Pm-3m Ti3AlN(100) on P2/c ScTaO4(11-1); ML-r2SCAN+rVV10 (remark: this method failed a lab check); work of separation per unit area 2.09 J/m^2
ZnGa2S4(100)/SiO2(100) [I-42d] interface; ML-r2SCAN+rVV10 (remark: this method failed a lab check); work of separation per unit area 1.74 J/m^2
NaUBr2Cl3 in C2/c, monoclinic; ML-r2SCAN+U; effective hole mass 18.5 m0
SrNi3Si2 in P63/mmc, (0001) surface; ML-BEEF-vdW, on RPBE's structures; E_ads(H) from BEEF-vdW -0.65 eV
(001)-oriented silicon diselenide surface in P21/c, monoclinic, from the bulk band edges; ML-HSE06; ionization energy 6.52 eV
(001)-oriented HfSnSe surface in P4/nmm, tetragonal; ML-r²SCAN; work function 4.51 eV
Mo2OFe3 in Pmmm, neutral O vacancy, O-rich; ML-r²SCAN; E_f 3.20 eV
Ta3IrSe8 (2L); ML-r2SCAN+rVV10 (remark: this method failed a lab check); separation energy per unit area 0.342 J/m^2
LuBO3 in Pnma, (100) surface; an ML model of the study of adsorption in HSE06+D4 (starting from r2SCAN's structures); energy of adsorption of nitrogen from D4-corrected HSE06 2.66 eV
Fe(110) in contact with anti-CdI2-type Ta2C(0001); ML-r2SCAN+rVV10 (remark: this method failed a lab check); interface separation energy 5.36 J/m^2
SrSnSiO5 in C2/c, monoclinic; ML-r²SCAN; clamped-ion dielectric permittivity ε(∞) 3.23
InTi6N4 in R-3m, (0001) surface; ML-PBEsol; surface formation energy 1.93 J/m^2
CdSnIrO6 in R3, rhombohedral; ML-r²SCAN; rigidity modulus 52 GPa
melt-quenched amorphous (Ga2O3)0.517(In2O3)0.207(ZrO2)0.207(ZnO)0.069; ML-r2SCAN+rVV10 (remark: a learned potential made the glass); E 115 GPa
amorphous Si53Al35La12 oxynitride with 19% N; ML-r2SCAN+rVV10 (remark: a learned potential made the glass); mass density (ρ) 3.31 g cm⁻³
Al14As3P3S12 in P4mm, tetragonal; ML-r²SCAN; estimated VBM–CBM gap 1.99 eV
Sr3Au2Al4 in C2/m, neutral Sr vacancy, Sr-rich; ML-r²SCAN; E_f 2.46 eV
Nb6C5 in contact with 6H-SiC(0001); ML-r²SCAN; interfacial energy 1.58 J/m^2
H20C19N18O7 in I-4m2, tetragonal; ML-r2SCAN+rVV10; conduction-band effective mass 11.4 m0
Hg2SnSe4 in I-4, tetragonal; ML-HSE06, on the structure from r2SCANh; high-frequency dielectric constant (HSE06) 8.7
CsTlSeO4 in I-4, tetragonal, Cs_i defect, at the defect's most favorable μ limit; ML-r2SCAN with HSE06 band edges (remark: further charges may be stable); E_form (EF at midgap) 1.27 eV
Fe5MnBr12 in C2/m, monoclinic; ML-r2SCAN+U+rVV10; conduction-band effective mass 6.5 m0
Ta5In in Cmmm, orthorhombic; ML-r²SCAN; ΔEf 0.03 eV/atom
β-Ga2O3/β-LuSc0.25Ga0.75O3 interface, pseudomorphic on β-Ga2O3(001); an ML model of a dielectric-dependent hybrid + SOC (remark: this method failed a lab check); VBO (β-Ga2O3 − β-LuSc0.25Ga0.75O3) -0.30 eV